# Machine-learning estimates for known or invented materials (not simulated directly)

At the ML-r²SCAN+rVV10 level, bilayer ZrSeS (remark: this method failed a lab check) shows an interfacial work of separation of 0.278 J/m^2.
At the ML-r²SCAN+rVV10 level, bilayer Mn2NiSe4 (remark: this method failed a lab check) shows an interfacial work of separation of 0.471 J/m^2.
According to ML-r²SCAN+rVV10, bilayer NiTeI3 (remark: this method failed a lab check) has an interfacial work of separation of 0.244 J/m^2.
At the ML-r²SCAN+rVV10 level, bilayer LaCl3 (remark: this method failed a lab check) shows an interfacial work of separation of 0.312 J/m^2.
According to ML-r²SCAN+rVV10, bilayer La₂PI₂ (remark: this method failed a lab check) has an interfacial work of separation of 0.207 J/m^2.
According to ML-r²SCAN+rVV10, bilayer HgBr₂ (remark: this method failed a lab check) has an interfacial work of separation of 0.234 J/m^2.
At the ML-r²SCAN+rVV10 level, bilayer TaNb₂SSe (remark: this method failed a lab check) shows an interfacial work of separation of 0.472 J/m^2.
According to ML-r²SCAN+rVV10, bilayer AuInP₂Se₆ (remark: this method failed a lab check) has an interfacial work of separation of 0.269 J/m^2.
According to ML-r²SCAN+rVV10, bilayer Mg₂CuO₂Cl₂ (remark: this method failed a lab check) has an interfacial work of separation of 0.267 J/m^2.
At the ML-r²SCAN+rVV10 level, bilayer Ca(OH)₂ (remark: this method failed a lab check) shows an interfacial work of separation of 0.461 J/m^2.
According to ML-r²SCAN+rVV10, bilayer HfZrSe₄ (remark: this method failed a lab check) has an interfacial work of separation of 0.285 J/m^2.
At the ML-r²SCAN+rVV10 level, bilayer HgBi₂S₄ (remark: this method failed a lab check) shows an interfacial work of separation of 0.501 J/m^2.
At the ML-r²SCAN+rVV10 level, bilayer PtBrSe (remark: this method failed a lab check) shows an interfacial work of separation of 0.321 J/m^2.
At the ML-r²SCAN+rVV10 level, bilayer YCuP₂Se₆ (remark: this method failed a lab check) shows an interfacial work of separation of 0.257 J/m^2.
At the ML-r²SCAN+rVV10 level, bilayer TaSe₂ (remark: this method failed a lab check) shows an interfacial work of separation of 0.359 J/m^2.
According to ML-r²SCAN+rVV10, bilayer HfTeS4 (remark: this method failed a lab check) has an interfacial work of separation of 0.256 J/m^2.